formula & space group & method & estimated band gap [eV] \\
\hline
Hf4Fe2AsP & Pm & ML-HSE06 & 0.00 \\